Estimates for ideal, clean interfaces

ML-estimated r2SCAN+rVV10 predicts that Fd-3m C(110) covered by Pnma PtGe(001) (remark: this method failed a lab check: work of separation) has an interface separation energy of 2.88 J/m^2.